Output of a DFT surrogate (not first-principles results)

- a-Bi–Te–O (19.4 at.% Bi, 17.2 at.% Te and 63.4 at.% O): ML-r2SCAN+rVV10 (remark: a learned potential made the glass) mass density ρm 7.17 g/cm3
- AgCu2PS4 (space group I-42m), point defect Cu_Ag, at the defect's most favorable μ limit: ML-r2SCAN with HSE06 band edges (remark: further charges may be stable) formation energy with the Fermi level at midgap 0.00 eV
- ruthenium aluminide (110)–platinum ditelluride monolayer interface: ML-r2SCAN+rVV10 with HSE06 band edges (remark: this method failed a lab check) φBn 0.96 eV
- CuPd(110)/magnesium silicon nitride (100) interface: ML-r2SCAN+rVV10 with HSE06 band edges φBn 3.55 eV
- Al3O3(PO4) (space group Pa-3): ML-r2SCAN, with HSE06's ε∞ static dielectric constant ε0 7.8
- Co8NbS8 (space group Fm-3m): ML-r²SCAN (remark: without LO-TO splitting) highest optical phonon frequency at Γ 454 cm-1
- Cs2ReH9 (space group P-62m): ML-r²SCAN electron effective mass 2.56 m_0
- LiGaSe2 (space group P41212): ML-r²SCAN formation energy from the elements -1.01 eV atom⁻¹
- SrDy2Al2Fe4Bi2O16 (space group Cm): ML-r²SCAN hole eff. mass 2.23 m_0
- V2F (space group C2): ML-r²SCAN predicted bandgap 0.00 eV
- LaScN2 (space group R-3m): ML-r2SCANh static dielectric constant ε0 110
- Hf2Mo3Si4 (space group P212121): ML-r²SCAN formation energy from the elements -0.63 eV atom⁻¹
- Li15VPt14O24 (space group P63): ML-r2SCAN+U formation energy from the elements -1.41 eV atom⁻¹
- In0.1875Al0.8125Sb/In0.25Ga0.75As0.5Sb0.5 on InAs(001): ML-HSE06 with spin–orbit coupling (remark: this method failed a lab check) band offset CBM(second layer) − CBM(first layer) -0.91 eV
- Mg2AgAu4Zn (space group P-3m1): ML-r²SCAN intraband plasma frequency 7.19 eV
- CdS/In0.6875Al0.3125P on InP(001): ML-HSE06 with spin–orbit coupling (remark: this method failed a lab check) band offset VBM(first layer) − VBM(second layer) -0.86 eV